Machine-learning estimates, not calculations

[surrogate r²SCAN+rVV10] NdCd (100)/Ru2Si (100) stack: work of separation = 4.6 J/m2
[surrogate r²SCAN+rVV10] CuTe (001)/TiO (20-1) stack: work of separation = 1.8 J/m2
[surrogate r²SCAN+rVV10] Pm-3m HfIr3(111) on Pnma Co2Si(001): work of separation = 4.8 J/m2
[surrogate r²SCAN+rVV10] Fe (110)/RbErO2 (10-14) stack (remark: this method failed a lab check: work of separation): work of separation = 1.1 J/m2
[surrogate r²SCAN+rVV10] MgSiAs2 (001)/CsBr (100) stack: work of separation = 0.8 J/m2
[surrogate r²SCAN+rVV10] Pm-3m HoTl(110) on F-43m SiGe(110) (remark: this method failed a lab check: work of separation): work of separation = 2.4 J/m2
[surrogate r²SCAN+rVV10] I-4 Ni3P(100) on Cmcm ZrGe2(010): work of separation = 3.3 J/m2
[surrogate r²SCAN+rVV10] ScNi2 (111)/BeO (11-20) stack (remark: this method failed a lab check: work of separation): work of separation = 1.1 J/m2
[surrogate r²SCAN+rVV10] Co2Si (100)/CuBr (100) stack (remark: this method failed a lab check: work of separation): work of separation = 1.9 J/m2
[surrogate r²SCAN+rVV10] Im-3m Ta(100) on P6/mmm YB2(10-11): work of separation = 3.5 J/m2
[surrogate r²SCAN+rVV10] Ru (0001)/SrPd5 (11-21) stack: work of separation = 3.5 J/m2
[surrogate r²SCAN+rVV10] Nb3Si2 (100)/Li (100) stack: work of separation = 2.2 J/m2
[surrogate r²SCAN+rVV10] VP (10-10)/NdS (100) stack: work of separation = 1.4 J/m2
[surrogate r²SCAN+rVV10] ThNi2 (10-11)/LaCd (110) stack: work of separation = 2.2 J/m2
[surrogate r²SCAN+rVV10] CrB4 (101)/Pd3Sn (100) stack: work of separation = 3.6 J/m2
[surrogate r²SCAN+rVV10] TiN (100)/Rb2P3 (111) stack (remark: this method failed a lab check: work of separation): work of separation = 0.7 J/m2